Estimated by a model fitted to DFT

[ML-estimated r2SCAN+rVV10] I4/mcm Ta2B(211) on Pm-3m ScAl3(100): work of separation (WoS) = 3.48 J/m2
[ML-estimated r2SCAN+rVV10] Ag2BaS2(10-11) [P-3m1] on top of Sr2In2O5(100) [Ima2]: work of separation (WoS) = 0.93 J/m2
[ML-estimated r2SCAN+rVV10] Au(111) [Fm-3m] on top of ScNi2(111) [Fd-3m]: work of separation (WoS) = 3.28 J/m2
[ML-estimated r2SCAN+rVV10] YAg(110) [Pm-3m] on top of HfB12(111) [Fm-3m]: work of separation (WoS) = 3.94 J/m2
[ML-estimated r2SCAN+rVV10] P63/mmc Re(10-10) on R-3m KPrTe2(10-14) (remark: this method failed a lab check: work of separation): work of separation (WoS) = 1.65 J/m2
[ML-estimated r2SCAN+rVV10] I41md TaAs(101) on Pbcn Mo2C(010): work of separation (WoS) = 3.81 J/m2
[ML-estimated r2SCAN+rVV10] Imma BaAg2(011) on P-6m2 WC(11-20): work of separation (WoS) = 1.82 J/m2
[ML-estimated r2SCAN+rVV10] Cu2ZnGeS4(110) [I-42m] on top of Ta3N5(001) [Cmcm]: work of separation (WoS) = 1.05 J/m2
[ML-estimated r2SCAN+rVV10] BaAu2P4(001) [Fddd] on top of InF3(01-12) [R-3c]: work of separation (WoS) = 0.92 J/m2
[ML-estimated r2SCAN+rVV10] Pm-3m Ni3Si(111) on Pmmn Cu3Al(001): work of separation (WoS) = 3.86 J/m2
[ML-estimated r2SCAN+rVV10] LaPd3(110) [Pm-3m] on top of V3Sb(110) [Pm-3n]: work of separation (WoS) = 4.2 J/m2
[ML-estimated r2SCAN+rVV10] LaSe(100) [Fm-3m] on top of MgAg(110) [Pm-3m]: work of separation (WoS) = 1.06 J/m2
[ML-estimated r2SCAN+rVV10] Ti2AlC(0001) [P63/mmc] on top of Ac2O3(01-11) [P-3m1] (remark: this method failed a lab check: work of separation): work of separation (WoS) = 1.64 J/m2
[ML-estimated r2SCAN+rVV10] NbGa3(101) [I4/mmm] on top of Si2N2O(100) [Cmc21] (remark: this method failed a lab check: work of separation): work of separation (WoS) = 2.55 J/m2
[ML-estimated r2SCAN+rVV10] ZrW2(111) [Fd-3m] on top of YPt2(111) [Fd-3m]: work of separation (WoS) = 5.23 J/m2
[ML-estimated r2SCAN+rVV10] Cmcm Y3Ge4(001) on Im-3m Ta(110): work of separation (WoS) = 3.27 J/m2